Estimated by a model fitted to DFT

According to estimated r2SCAN+rVV10, Ar(100) grown on BaBr$_{2}$(100) has a work of separation of 0.12 J/m².